Properties predicted by machine learning for known or invented materials (not first-principles results):

## β-Al0.25In0.5Ga1.25O3/β-Al1.25In0.5Ga0.25O3 on β-Al0.75Ga1.25O3(−201)
an ML model of a dielectric-dependent hybrid + SOC results
remark: this method failed a lab check
conduction band offset Ec(β-Al₁.₂₅In₀.₅Ga₀.₂₅O₃) − Ec(β-Al₀.₂₅In₀.₅Ga₁.₂₅O₃): 0.67 eV

## LaInO₃/BaZrO₃ interface, strained to LaScO₃ (001)
an ML model of a dielectric-dependent hybrid + SOC results
remark: this method failed a lab check
conduction band offset Ec(BaZrO₃) − Ec(LaInO₃): -0.20 eV

## β-Al1.25In0.5Ga0.25O3/β-Al0.75In0.5Ga0.75O3 on β-Al0.75Ga1.25O3(010)
an ML model of a dielectric-dependent hybrid + SOC results
remark: this method failed a lab check
conduction band offset Ec(β-Al₀.₇₅In₀.₅Ga₀.₇₅O₃) − Ec(β-Al₁.₂₅In₀.₅Ga₀.₂₅O₃): -0.46 eV

## β-Al₀.₇₅In₀.₅Ga₀.₇₅O₃/β-AlₓIn₁₋ₓGaO₃ (x = 0.75) interface, strained to β-In₀.₅Ga₁.₅O₃ (2̄01)
an ML model of a dielectric-dependent hybrid + SOC results
remark: this method failed a lab check
conduction band offset Ec(β-Al₀.₇₅In₀.₂₅GaO₃) − Ec(β-Al₀.₇₅In₀.₅Ga₀.₇₅O₃): 0.14 eV

## LaScO₃/BaSnₓTi₁₋ₓO₃ (x = 0.25) interface, strained to K₀.₅Ag₀.₅NbO₃ (001)
an ML model of a dielectric-dependent hybrid + SOC results
remark: this method failed a lab check
conduction band offset Ec(BaSn₀.₂₅Ti₀.₇₅O₃) − Ec(LaScO₃): -2.76 eV

## PbTiO₃/BaₓSr₁₋ₓTiO₃ (x = 0.5) interface, strained to SrTiO₃ (001)
an ML model of a dielectric-dependent hybrid + SOC results
remark: this method failed a lab check
conduction band offset Ec(Ba₀.₅Sr₀.₅TiO₃) − Ec(PbTiO₃): 0.02 eV

## β-Al₁.₂₅In₀.₅Ga₀.₂₅O₃/β-AlInₓGa₁₋ₓO₃ (x = 0.25) interface, strained to β-Ga₂O₃ (010)
an ML model of a dielectric-dependent hybrid + SOC results
remark: this method failed a lab check
conduction band offset Ec(β-AlIn₀.₂₅Ga₀.₇₅O₃) − Ec(β-Al₁.₂₅In₀.₅Ga₀.₂₅O₃): 0.23 eV

## β-(InₓGa₁₋ₓ)₂O₃ (x = 0.125)/β-(InₓGa₁₋ₓ)₂O₃ (x = 0.25) interface, strained to β-Al₀.₅In₀.₅GaO₃ (001)
an ML model of a dielectric-dependent hybrid + SOC results
remark: this method failed a lab check
conduction band offset Ec(β-In₀.₅Ga₁.₅O₃) − Ec(β-In₀.₂₅Ga₁.₇₅O₃): -0.11 eV

## CaSnO₃/BaₓSr₁₋ₓTiO₃ (x = 0.5) interface, strained to Sr₀.₅Ca₀.₅HfO₃ (001)
an ML model of a dielectric-dependent hybrid + SOC results
remark: this method failed a lab check
conduction band offset Ec(Ba₀.₅Sr₀.₅TiO₃) − Ec(CaSnO₃): -0.37 eV

## β-(AlₓGa₁₋ₓ)₂O₃ (x = 0.25)/β-Al₀.₇₅In₀.₅Ga₀.₇₅O₃ interface, strained to β-Al₁.₂₅Ga₀.₇₅O₃ (010)
an ML model of a dielectric-dependent hybrid + SOC results
remark: this method failed a lab check
conduction band offset Ec(β-Al₀.₇₅In₀.₅Ga₀.₇₅O₃) − Ec(β-Al₀.₅Ga₁.₅O₃): -0.68 eV

## β-Al1.5In0.5O3/β-Al1.5Ga0.5O3 on β-Al0.5Ga1.5O3(010)
an ML model of a dielectric-dependent hybrid + SOC results
remark: this method failed a lab check
conduction band offset Ec(β-Al₁.₅Ga₀.₅O₃) − Ec(β-Al₁.₅In₀.₅O₃): 0.75 eV

## β-(AlₓIn₁₋ₓ)₂O₃ (x = 0.75)/β-Al₀.₂₅In₀.₂₅Ga₁.₅O₃ interface, strained to β-Al₀.₇₅In₀.₅Ga₀.₇₅O₃ (2̄01)
an ML model of a dielectric-dependent hybrid + SOC results
remark: this method failed a lab check
conduction band offset Ec(β-Al₀.₂₅In₀.₂₅Ga₁.₅O₃) − Ec(β-Al₁.₅In₀.₅O₃): -0.90 eV

## β-AlIn0.25Ga0.75O3/β-Al1.25In0.25Ga0.5O3 on β-Al1.5Ga0.5O3(010)
an ML model of a dielectric-dependent hybrid + SOC results
remark: this method failed a lab check
conduction band offset Ec(β-Al₁.₂₅In₀.₂₅Ga₀.₅O₃) − Ec(β-AlIn₀.₂₅Ga₀.₇₅O₃): 0.13 eV

## BaSnO₃/BiInO₃ interface, strained to NaTa₀.₂₅Nb₀.₇₅O₃ (001)
an ML model of a dielectric-dependent hybrid + SOC results
remark: this method failed a lab check
conduction band offset Ec(BiInO₃) − Ec(BaSnO₃): 1.34 eV

## KTa0.75Nb0.25O3/Ba0.5Pb0.5SnO3 on BaSn0.5Ti0.5O3(001)
an ML model of a dielectric-dependent hybrid + SOC results
remark: this method failed a lab check
conduction band offset Ec(Ba₀.₅Pb₀.₅SnO₃) − Ec(KTa₀.₇₅Nb₀.₂₅O₃): -0.28 eV

## SrZr0.5Ti0.5O3/YScO3 on SrTiO3(001)
an ML model of a dielectric-dependent hybrid + SOC results
remark: this method failed a lab check
conduction band offset Ec(YScO₃) − Ec(SrZr₀.₅Ti₀.₅O₃): 2.38 eV

## LaAl0.5Y0.5O3/Ba0.5Ca0.5Zr0.25Hf0.75O3 on SrTiO3(001)
an ML model of a dielectric-dependent hybrid + SOC results
remark: this method failed a lab check
conduction band offset Ec(Ba₀.₅Ca₀.₅Zr₀.₂₅Hf₀.₇₅O₃) − Ec(LaAl₀.₅Y₀.₅O₃): -1.43 eV

## CaSnO3/Ba0.5Ca0.5TiO3 on GdScO3(001)
an ML model of a dielectric-dependent hybrid + SOC results
remark: this method failed a lab check
conduction band offset Ec(Ba₀.₅Ca₀.₅TiO₃) − Ec(CaSnO₃): -0.57 eV

## PbHfO₃/Ba₀.₅Pb₀.₅Hf₀.₅Ti₀.₅O₃ interface, strained to PrScO₃ (001)
an ML model of a dielectric-dependent hybrid + SOC results
remark: this method failed a lab check
conduction band offset Ec(Ba₀.₅Pb₀.₅Hf₀.₅Ti₀.₅O₃) − Ec(PbHfO₃): -0.09 eV

## CaTiO₃/KₓNa₁₋ₓNbO₃ (x = 0.5) interface, strained to SrTiO₃ (001)
an ML model of a dielectric-dependent hybrid + SOC results
remark: this method failed a lab check
conduction band offset Ec(K₀.₅Na₀.₅NbO₃) − Ec(CaTiO₃): -0.78 eV

## YₓBi₁₋ₓInO₃ (x = 0.5)/KTaₓNb₁₋ₓO₃ (x = 0.5) interface, strained to LaGa₀.₅Sc₀.₅O₃ (001)
an ML model of a dielectric-dependent hybrid + SOC results
remark: this method failed a lab check
conduction band offset Ec(KTa₀.₅Nb₀.₅O₃) − Ec(Y₀.₅Bi₀.₅InO₃): -1.69 eV

## KTaₓNb₁₋ₓO₃ (x = 0.5)/SrSnO₃ interface, strained to PrScO₃ (001)
an ML model of a dielectric-dependent hybrid + SOC results
remark: this method failed a lab check
conduction band offset Ec(SrSnO₃) − Ec(KTa₀.₅Nb₀.₅O₃): 0.52 eV

## PbHfO₃/KTaO₃ interface, strained to PbHfO₃ (001)
an ML model of a dielectric-dependent hybrid + SOC results
remark: this method failed a lab check
conduction band offset Ec(KTaO₃) − Ec(PbHfO₃): -0.62 eV

## PbTiO₃/SrZrₓHf₁₋ₓO₃ (x = 0.5) interface, strained to SrTiO₃ (001)
an ML model of a dielectric-dependent hybrid + SOC results
remark: this method failed a lab check
conduction band offset Ec(SrZr₀.₅Hf₀.₅O₃) − Ec(PbTiO₃): 2.20 eV